Machine-learning estimates, not calculations

estimated HSE06 predicts that Ca on the Hf sublattice immediately neighbouring Ca on the Hf sublattice in baddeleyite-type HfO2 has a fixed-charge binding energy for Ca_Hf(-2) + Ca_Hf(0) → Ca_Hf–Ca_Hf(-2) of 0.86 eV.

ML-predicted HSE06 predicts that Sn on Al's site next to interstitial Co in α-Al2O3 (remark: shallow levels aren't counted) has a E_C − ε(-1/-2) of 0.68 eV.